Properties predicted by machine learning for materials that may not exist

ZrCd<sub>3</sub>Co<sub>3</sub>Mo<sub>3</sub>O<sub>17</sub> [P-1, triclinic] | ML-DFT (r2SCAN) | conduction-band effective mass: 3.6 m0
C<sub>14</sub>H<sub>10</sub>Cl<sub>2</sub>Pt<sub>2</sub>O [P-1, triclinic] | ML-r²SCAN+rVV10 | conduction-band effective mass: 4.4 m0
NbIrSi [F-43m, cubic] | ML-DFT (r2SCAN) | conduction-band effective mass: 0.249 m0
Zn2SiO4 [P4122] | ML-r²SCAN+rVV10 | conduction-band effective mass: 0.34 m0
LaAlMoO<sub>6</sub> [C222<sub>1</sub>, orthorhombic] | ML-DFT (r2SCAN) | conduction-band effective mass: 2.43 m0
BaGa<sub>2</sub>O<sub>4</sub> [C2, monoclinic] | ML-DFT (r2SCAN) | conduction-band effective mass: 0.39 m0
CaNb(PO4)2 [C2/m] | ML-DFT (r2SCAN) | conduction-band effective mass: 6.2 m0
FeSi2C6 [C2/c] | ML-r²SCAN+U+rVV10 | conduction-band effective mass: 1.32 m0
HgZn<sub>2</sub>F<sub>6</sub> [P-31m, trigonal] | ML-r²SCAN+U | conduction-band effective mass: 0.43 m0
Hg3Os2RhCl15 [R-3m] | ML-r²SCAN+U | conduction-band effective mass: 9.1 m0
Rb<sub>3</sub>Bi<sub>2</sub>I<sub>3</sub>Br<sub>3</sub>Cl<sub>3</sub> [P2, monoclinic] | ML-r²SCAN+rVV10 | conduction-band effective mass: 0.58 m0
K<sub>3</sub>AmF<sub>8</sub> [I4/mmm, tetragonal] | ML-DFT (r2SCAN) | conduction-band effective mass: 22.4 m0
Sc<sub>2</sub>(SO<sub>4</sub>)<sub>3</sub> [R-3, rhombohedral] | ML-DFT (r2SCAN) | conduction-band effective mass: 11.7 m0
NaHoSi<sub>2</sub>O<sub>6</sub> [P2/c, monoclinic] | ML-r²SCAN+rVV10 | conduction-band effective mass: 0.48 m0
C<sub>12</sub>H<sub>9</sub>BrCl<sub>2</sub>N<sub>2</sub>O<sub>4</sub> [P-1, triclinic] | ML-r²SCAN+rVV10 | conduction-band effective mass: 8.2 m0
CdVBr<sub>3</sub> [P6<sub>3</sub>/mmc, hexagonal] | ML-r²SCAN+U+rVV10 | conduction-band effective mass: 0.72 m0
Ni<sub>37</sub>Os<sub>2</sub>O<sub>40</sub> [P1, triclinic] | ML-HSE06 with spin-orbit coupling where it matters, over all directions | conduction-band effective mass: 5.5 m0
Fr4RbZnAgF8 [I4/m] | ML-DFT (r2SCAN) | conduction-band effective mass: 0.46 m0
Zn2SnF8 [C2/m] | ML-DFT (r2SCAN) | conduction-band effective mass: 0.51 m0
InNb<sub>2</sub>O<sub>6</sub>F [Imma, orthorhombic] | ML-HSE06 with spin-orbit coupling where it matters, over all directions | conduction-band effective mass: 0.78 m0
CsInBe<sub>2</sub>F<sub>8</sub> [R32, rhombohedral] | ML-DFT (r2SCAN) | conduction-band effective mass: 0.79 m0
C2H4Pb2F2O6Se2 [P21/c] | ML-r²SCAN+rVV10 | conduction-band effective mass: 1.97 m0
C<sub>10</sub>H<sub>7</sub>F<sub>2</sub>ZnO<sub>2</sub> [P-1, triclinic] | ML-r²SCAN+rVV10 | conduction-band effective mass: 6.0 m0
C<sub>12</sub>H<sub>8</sub>CrN<sub>2</sub>O<sub>6</sub> [C2/c, monoclinic] | ML-r²SCAN+rVV10 | conduction-band effective mass: 9.4 m0